ML-r2SCAN+U+rVV10 predicts that the (011) surface of CuNa2O3 in P21/c has a surface formation energy of 0.8 J/m2.
ML-r2SCAN+rVV10 predicts that a (011)-oriented K14Se28Si3Sn5Tl2 surface in P-1, no. 2 has a surface formation energy of 0.3 J/m2.